Surrogate-model predictions

One Ge atom in place of a host C atom and the C monovacancy on neighbouring sites in C (Fd-3m) was studied in ML-estimated HSE06 (remark: shallow levels aren't counted), where its (0/-1) level measured from the valence band maximum equals 1.85 eV.

N substituting for O directly beside C on the Y sublattice in cubic Y2O3 (Ia-3) was studied in surrogate HSE06 (remark: shallow levels aren't counted), where its position of the +2/0 level above the VBM equals 2.1 eV.

Within estimated HSE06, Ca substituting for In paired with Si substituting for O in crystalline InGaZnO4, with Ga and Zn ordered in rows (remark: shallow levels aren't counted) is found to have a 0/-1 charge-state transition energy above the VBM of 2.57 eV.

Within ML-estimated HSE06, substitutional hafnium on the carbon sublattice paired with a vacancy on the carbon site in 4H-SiC (remark: shallow levels aren't counted) is found to have a transition level above valence band (-1/-2) of 2.86 eV.

Nb substituting for Zr and one S atom in place of a host O atom side by side in monoclinic ZrO2 was studied in estimated HSE06 (remark: shallow levels aren't counted), where its ε(+3/+1) referenced to the valence band edge equals 1.73 eV.

Within surrogate HSE06, a nearest-neighbor pair of a Cd_Al substitution and calcium replacing a lanthanum atom in rhombohedral LaAlO3 (remark: shallow levels aren't counted) is found to have a transition level for -1/-2 relative to the VBM of 0.9 eV.

Within surrogate HSE06, the nearest-neighbour pair of the B-on-Si substitution and Fe at a site normally held by Si in β-Si3N4 (remark: shallow levels aren't counted) is found to have a thermodynamic charge transition level (+1/0) from the valence band of 0.23 eV.

Within estimated HSE06, the nearest-neighbour pair of Zn on the Al sublattice and a single Cl interstitial in wurtzite AlN (remark: shallow levels aren't counted) is found to have a -1/-2 ionization level above the VBM of 3.87 eV.

Within ML-estimated HSE06, a complex of a missing La atom and an extra, interstitial Ni atom in hexagonal La2O3 (remark: shallow levels aren't counted) is found to have a -2/-3 charge-state transition energy above the VBM of 3.59 eV.

Within ML-estimated HSE06, the nearest-neighbour configuration of Re occupying one Sn site and Se on the O sublattice in rutile SnO2 (P42/mnm) (remark: shallow levels aren't counted) is found to have a transition level above valence band (+2/+1) of 2.17 eV.

N on O's site next to interstitial Li in α-Al2O3 (R-3c) was studied in surrogate HSE06 (remark: shallow levels aren't counted), where its thermodynamic 0/-2 level above the valence band equals 8.06 eV.

Within estimated HSE06, Be on In's site next to interstitial O in bixbyite In2O3 (Ia-3) (remark: shallow levels aren't counted) is found to have a +2/+1 thermodynamic level (from VBM) of 0.49 eV.

The Mn_Hf substitutional defect as a nearest neighbour of the Fe_i defect in hafnon, HfSiO4 was studied in estimated HSE06 (remark: shallow levels aren't counted), where its +3/+2 charge-state transition energy above the VBM equals 0.99 eV.

Within surrogate HSE06, Ta replacing a Hf atom next to a C atom at an interstitial site in ferroelectric orthorhombic HfO2 (remark: shallow levels aren't counted) is found to have a transition level for +3/+1 relative to the VBM of 2.96 eV.

Fe occupying one B site in the first coordination shell of one N atom in place of a host B atom in h-BN was studied in ML-HSE06 (remark: shallow levels aren't counted), where its ε(+1/0) above the valence band maximum equals 1.89 eV.

C on the Ga sublattice as a nearest neighbour of substitutional Ti on the Ga site in zinc-blende GaAs (F-43m) was studied in ML-HSE06 (remark: shallow levels aren't counted), where its transition level above valence band (+2/+1) equals 0.4 eV.

A complex of a gallium atom at an interstitial site and an extra, interstitial nitrogen atom in wurtzite GaN (P63mc) was studied in ML-HSE06 (remark: shallow levels aren't counted), where its +3/+2 charge-state transition energy above the VBM equals 0.34 eV.

The C_i defect and Cu substituting for Hf on neighbouring sites in Hf0.5Zr0.5O2 in hafnia's polar orthorhombic form, with Hf and Zr in alternate (001) planes was studied in ML-estimated HSE06 (remark: shallow levels aren't counted), where its ε(+2/+1) referenced to the valence band edge equals 1.72 eV.

A complex of a Si_Ge substitution and Y in place of one Ge atom in quartz-type GeO2 was studied in estimated HSE06 (remark: shallow levels aren't counted), where its +2/+1 ionization level above the VBM equals 0.54 eV.

Nb occupying one Ce site immediately neighbouring a single Zn atom replacing Ce in cubic CeO2 was studied in surrogate HSE06 (remark: shallow levels aren't counted), where its transition level above valence band (+1/-1) equals 0.97 eV.

Within estimated HSE06, substitutional I on the Si site adjacent to one Li atom in place of a host Ge atom in SiGe, ordered as zinc blende (the real alloy is random) (remark: shallow levels aren't counted) is found to have a (+2/+1) level measured from the valence band maximum of 0.1 eV.